Values estimated by a neural network for known or invented materials (not calculations)

When the (21-30) face of BaMgAg₃ (P6₃/mmc, hexagonal) is calculated with ML-r2SCAN, the γ_surf is 0.67 J m-2. We ran ML-HSE06 + SOC on In0.125Ga0.875As/Si0.6875Ge0.3125 on B0.75Ge0.25(001) (remark: this method failed a lab check) and found that its valence band discontinuity ΔE_v (positive if higher in In₀.₁₂₅Ga₀.₈₇₅As) is 0.11 eV.